Estimates for ideal, clean interfaces

TiSi<sub>2</sub> (010) (Fddd) deposited on cubic CdS (111)A by ML-r2SCAN+rVV10 (remark: this method failed a lab check: work of separation) -> work of separation 1.2 J/m²
cubic YIr<sub>2</sub> (111) deposited on orthorhombic RuAs<sub>2</sub> (010) by ML-r2SCAN+rVV10 (remark: this method failed a lab check: work of separation) -> work of separation 2.98 J/m²
Im-3m Na(100) on I4/mcm SrS2(001) by ML-r2SCAN+rVV10 (remark: this method failed a lab check: work of separation) -> work of separation 1.99 J/m²
wurtzite-stannite Cu<sub>2</sub>MgSiS<sub>4</sub> (010) deposited on hexagonal ZnO (10-10) by ML-r2SCAN+rVV10 -> work of separation 0.64 J/m²
Fm-3m TiN(100) on Pm-3m BaNbO3(111) by ML-r2SCAN+rVV10 -> work of separation 1.98 J/m²
cementite-type Cr<sub>3</sub>C (010) deposited on monoclinic HfO<sub>2</sub> (10-1) by ML-r2SCAN+rVV10 (remark: this method failed a lab check: work of separation) -> work of separation 2.7 J/m²
marcasite-type OsSb<sub>2</sub> (010) deposited on tetragonal SnF<sub>4</sub> (001) by ML-r2SCAN+rVV10 -> work of separation 0.3 J/m²
tetragonal PdS (110) deposited on cubic CaF<sub>2</sub> (110) by ML-r2SCAN+rVV10 -> work of separation 0.29 J/m²
L12 Ni<sub>3</sub>Si (100) deposited on hexagonal YSi<sub>2</sub> (10-10) by ML-r2SCAN+rVV10 -> work of separation 4.16 J/m²
hexagonal MgB<sub>2</sub> (10-11) deposited on monoclinic Lu<sub>2</sub>SiO<sub>5</sub> (10-1) by ML-r2SCAN+rVV10 (remark: this method failed a lab check: work of separation) -> work of separation 1.19 J/m²
Pm-3m HoHg(100) on F-43m GaSb(110) by ML-r2SCAN+rVV10 (remark: this method failed a lab check: work of separation) -> work of separation 2.12 J/m²
tetragonal SrGa<sub>4</sub> (103) deposited on orthorhombic TiGe<sub>2</sub> (010) by ML-r2SCAN+rVV10 -> work of separation 1.58 J/m²